# Values estimated by a neural network (not calculations)

Compound & Space group & Case & Theory & Remark & Result \\
\hline
K2MgHfS4 & P-1 & - & ML-r2SCAN & - & estimated energy gap 2.14 eV \\
Sr16Ga8Si21Pd32C3 & #115 & - & ML-r2SCAN & - & modulus of rigidity (G) 37.9 GPa \\
Pm2Al3Zn3FeSb & #6 & - & ML-r2SCAN & - & plasma energy ħω_p 2.06 eV \\
In3Ga2Po3SbS3 & C2 & - & ML-r²SCAN+rVV10 & - & modulus of rigidity (G) 15.7 GPa \\
Ca3Ti2O7 & Cmcm & (010) surface & ML-r2SCAN & - & γ_surf 0.97 J m⁻² \\
NaBiF7 & #205 & at 300 kelvin & ML-r2SCAN & - & κ_lat without phonon-isotope scattering 0.69 W/m-K \\
cobalt & #225 & In as a dilute alloying solute & ML-r2SCAN & - & solution energy E_sol (elemental solute reference) 0.96 eV \\
β-Al1.5In0.5O3/β-Ga2O3 on β-Al0.25Ga1.75O3(001) & - & - & an ML model of a dielectric-dependent hybrid + SOC & this method failed a lab check & Ev(first layer) - Ev(second layer) -0.24 eV \\
BeTaBO5 & #129 & - & ML-DD-r²SCANH with spin-orbit coupling & - & estimated energy gap 5.97 eV \\
strontium tungstate(001) surface & #14 & from the bulk band edges & ML-HSE06 & - & E_vac − E_VBM 7.60 eV \\
Ga16Al15Si2As31 & #160 & - & ML-r2SCAN & - & electron band mass 0.224 m0 \\
LiZr3Pd2N(211) surface & #227 & - & ML-r2SCAN & - & work function φ 3.35 eV \\
glassy Co63Al30P7 & - & - & ML-r2SCAN & a learned potential made the glass & ρ 6.69 g/cm³ \\
Sc2SnO5 & P-1 & - & ML-r²SCAN+rVV10 & - & estimated energy gap 3.83 eV \\
MgO-SiO2-Al2O3 glass (molar ratio 74.3:20.9:4.7) & - & - & an ML model of a learned potential & - & ρ 2.85 g/cm³ \\
CaSO4(010) contacted by PdTe2(0001) & - & - & ML-r²SCAN+rVV10 with HSE06 band edges & this method failed a lab check & φBn 4.44 eV \\
RuAl(110)–1L MoTe2 interface & - & - & ML-r²SCAN+rVV10 with HSE06 band edges & this method failed a lab check & φBn 0.68 eV \\
Al2O3-HfO2-La2O3-SrO glass (molar ratio 46.2:36.9:7.7:9.2) & - & - & ML-r²SCAN+rVV10 & a learned potential made the glass & E_form -3.43 eV/atom \\
K7RbNp3NbO16 & #85 & fluorine at the oxygen position, growth conditions most conducive to defect formation & ML-r²SCAN with HSE06 band edges & further charges may be stable & E_form (EF at midgap) 0.06 eV \\
Sr2LaInSe5 & #36 & - & ML-r²SCAN+rVV10 & - & effective mass of holes 1.19 m0 \\
Sr3YbPd4F22 & Cm & F vacancy & ML-r²SCAN with HSE06 band edges & further charges may be stable & donor level (+1/0) above Ev 0.99 eV \\
amorphous In64Al21Sn10Ga5 oxide & - & - & ML-r²SCAN+rVV10 & a learned potential made the glass & elastic modulus 116 GPa \\
Ca9Ge3Se4S8 & #85 & germanium self-interstitial & ML-HSE06 & further charges may be stable & donor level (+1/0) above Ev 1.06 eV \\
Cs2SrH4 & #139 & at 300 kelvin & ML-r2SCAN & - & κ_lat without phonon-isotope scattering 2.62 W/m-K \\
As39Ge29Te26Si6 glass & - & - & ML-HSE06 & a learned potential made the glass & estimated electronic gap not counting tail states 1.42 eV \\
ZnSe & P63mc & Ag on Zn's site, in the growth that favours it most & ML-r²SCAN+rVV10 with HSE06 band edges & further charges may be stable & E_form (EF at midgap) 0.26 eV \\
Li2AlFe27Pt8 & #156 & - & ML-r2SCAN & - & bulk modulus B 168 GPa \\
Ta0.66Si0.34O1.24N0.73 glass & - & - & an ML model of a learned potential & - & ρ 6.02 g/cm³ \\
BaPb3O4 & #190 & - & ML-r²SCAN+rVV10, averaged at 300 K & - & direction-averaged hole mass 1.48 m0 \\
copper zinc germanium sulfide & #82 & nitrogen at the sulfur position & ML-r²SCAN with HSE06 band edges & further charges may be stable & acceptor level (0/-1) above Ev 0.46 eV \\
Ru2Si on ZnO(000-1) & - & - & ML-r²SCAN with HSE06 band edges & this method failed a lab check & φBn -0.12 eV \\
Sc4PC2 & #63 & - & ML-r2SCAN & - & bulk modulus B 125 GPa \\